Predictions of a model fitted to DFT for real and hypothetical materials.

With ML-r2SCAN, we obtain for the (11-1) surface of Sr3Ca2Ge2As6 (space group C2/c) a VBM depth below vacuum of 3.59 eV. Calculations on a (20-1)-oriented surface of CuScS2 (space group C2/m) with ML-r2SCAN yield a VBM depth below vacuum of 5.19 eV. Calculations on a (001)-oriented surface of Ga2Ta4O13 (space group C2/m) with ML-r2SCAN yield a VBM depth below vacuum of 7.13 eV. Calculations on a (001)-oriented surface of Na2Be2GeH2O6 (space group P4/nmm) with ML-r2SCAN+rVV10 yield a VBM depth below vacuum of 4.69 eV. Calculations on a (100)-oriented surface of CaS (space group Fm-3m) with ML-r2SCAN yield a VBM depth below vacuum of 5.07 eV. With ML-r2SCAN, we obtain for a (10-10)-oriented surface of BaLuGe4N7 (space group P63mc) a VBM depth below vacuum of 4.31 eV. Calculations on a (10-2)-oriented surface of PbGdFeTiO6 (space group P21) with ML-r2SCAN yield a VBM depth below vacuum of 5.30 eV. With ML-r2SCAN+rVV10, we obtain for a (110)-oriented surface of BeGe2O3 (space group P1) a VBM depth below vacuum of 5.35 eV. Calculations on a (110)-oriented surface of Cs10AsBrS8Cl4 (space group Imm2) with ML-r2SCAN yield a VBM depth below vacuum of 4.11 eV. With ML-r2SCAN, we obtain for a (010)-oriented surface of Sr2SiO4 (space group Pnma) a VBM depth below vacuum of 4.70 eV. Calculations on a (100)-oriented surface of KAuCl4O12 (space group P-1) with ML-r2SCAN yield a VBM depth below vacuum of 8.00 eV. With ML-r2SCAN, we obtain for a (0001)-oriented surface of Y2HgO4 (space group P-3m1) a VBM depth below vacuum of 6.33 eV.